Approximate values from a learned model for known or invented materials (not calculations).

Task: estimate the ML-PBEsol + SOC result for CaLa2ZnN [P4/mmm].
Answer: resistivity at 300 K 72 μΩ cm

Q: What does ML-r2SCAN+rVV10 give for orthorhombic BrGeH3 [No. 36]?
A: The mean electron effective mass is 0.64 electron masses.

Task: estimate the ML-r2SCAN meta-GGA result for cubic Cs2Ga12H12 [No. 202].
Answer: static dielectric constant 9.0

Task: estimate the ML-RPBE result for the (111) surface of Rh3In [Pm-3m].
Answer: adsorption energy of O by RPBE 0.70 eV

Q: What does ML-r2SCAN meta-GGA give for the (105) surface of Pt3AgSn6 [I4/mmm]?
A: The work function is 4.35 eV.

Task: estimate the ML-r2SCAN meta-GGA result for the (0001) trigonal CO2 surface [No. 154].
Answer: ionization potential 8.89 eV

Q: What does ML-r2SCAN+rVV10 with HSE06 band edges give for a BaSnO3(110) (Pm-3m)/Cu2ZnSnSe4(100) (I-4) stack?
A: The valence offset (film less substrate) is -2.44 eV.

Task: estimate the ML-r2SCAN meta-GGA result for monoclinic Ca2Co4GaGeY2 [No. 12].
Answer: plasma frequency 1.92 eV